| Compound | Symmetry | Case | Method | Remark | Result |
|---|---|---|---|---|---|
| LaInO3(001) [Pnma]/Al5C3N(0001) [P6_3/mmc] heterostructure | - | - | ML-r²SCAN+rVV10 with HSE06 band edges | - | valence offset (film less substrate) -2.1 eV |
| Cu3Rh2Zn | P-1 | - | ML-r²SCAN | - | estimated band gap 0.0 eV |
| tetragonal GeSi2Se6 | P-4n2 | - | ML-r²SCAN+rVV10 | - | estimated band gap 1.6 eV |
| GaN | P63mc | Al on Ga's site, in the growth that favours it most | ML-r²SCAN with HSE06 band edges | further charges may be stable | formation energy with Fermi level in mid gap 0.0 eV |
| orthorhombic SrCa2Au3 | Pmn2_1 | - | ML-r²SCAN | - | shear modulus 19 GPa |
| amorphous Si–Sb–Te–Se (25 at.% Si, 23 at.% Sb, 16 at.% Te and 36 at.% Se) | - | - | ML-HSE | a learned potential made the glass | estimated gap without tail states 1.9 eV |
| (10-1)-oriented monoclinic BaCuFeF7 surface | C2 | from the bulk band edges | ML-r²SCAN+U | - | ionization potential 7.6 eV |
| (110)-oriented orthorhombic Cd2Hg4(NH2)3F9 surface | Cmc2_1 | - | ML-r²SCAN | - | ionization potential 6.7 eV |
| ZrSi2 | Pnma | Si migration by the vacancy mechanism, path: the easiest | ML-r²SCAN on a learned potential's paths | - | migration barrier 0.4 eV |
| triclinic Cu2Mo2O5 | P-1 | - | ML-r²SCAN | - | plasma frequency 1.3 eV |
| amorphous Ni–Te–Se (2 at.% Ni, 35 at.% Te and 63 at.% Se) | - | - | ML-r²SCAN+rVV10 | a learned potential made the glass | formation energy 0.1 eV/atom |
| monoclinic Yb2O2(SO4) | C2/c | (100) surface plane | ML-r²SCAN | - | ionization potential 6.6 eV |
| ZnS/AlGaAs (50% Al) heterostructure, coherently strained to (001)-oriented GaAs | - | - | ML-HSE06 with spin–orbit coupling | this method failed a lab check | electron barrier from the first layer into the second 0.3 eV |
| AlGaP (37.5% Al)/GaAsP (87.5% P) heterostructure, coherently strained to (001)-oriented GaAs0.75Sb0.25 | - | - | ML-HSE06 with spin–orbit coupling | this method failed a lab check | electron barrier from the first layer into the second 0.1 eV |
| amorphous Ge0.7Hf0.3O1.71N0.19–GaN interface | - | - | ML-r²SCAN with hybrid band edges | a learned potential made the glass; this method failed a lab check | electron barrier 1.2 eV |
| monoclinic Li14H18O8 | P2_1 | - | ML-r²SCAN+rVV10 | - | formation energy -1.2 eV/atom |